Q: What does ML-r2SCAN+rVV10 give for a Cu3PSe4(010) [Pmn2_1]/AgScO2(01-12) [R-3m] junction, lattice match 2 (remark: this method failed a lab check)?
A: The interfacial work of separation is 0.58 J/m2.

Q: What does ML-r2SCAN+rVV10 give for a NiSi(011) [Pnma]/V3S(110) [I-42m] junction (remark: this method failed a lab check)?
A: The interfacial work of separation is 3.12 J/m2.

Q: What does ML-r2SCAN+rVV10 give for a HfSe3(101) [P2_1/m]/NiSi(001) [Pnma] junction (remark: this method failed a lab check)?
A: The interfacial work of separation is 1.31 J/m2.

Task: estimate the ML-r2SCAN+rVV10 result for P-3m1 TiS2(0001) on P-3m1 La2O2Se(01-11) (remark: this method failed a lab check).
Answer: interfacial work of separation 0.48 J/m2

Task: estimate the ML-r2SCAN+rVV10 result for a La2O3(0001) [P-3m1]/ScAl3N4(010) [Cm] [wurtzite (11-20)] junction (remark: this method failed a lab check).
Answer: interfacial work of separation 1.93 J/m2

Q: What does ML-r2SCAN+rVV10 give for a V2Se9(110) [C2/c]/CuGaSe2(101) [I-42d] junction, lattice match 2 (remark: this method failed a lab check)?
A: The interfacial work of separation is 0.43 J/m2.

Task: estimate the ML-r2SCAN+rVV10 result for an IrO2(101) [P4_2/mnm]/LaAlO3(0001) [R-3c] junction (remark: this method failed a lab check).
Answer: interfacial work of separation 1.81 J/m2

Q: What does ML-r2SCAN+rVV10 give for a La2Si2O7(011) [P2_1/c]/GeO2(10-10) [P3_121] junction (remark: this method failed a lab check)?
A: The interfacial work of separation is 1.69 J/m2.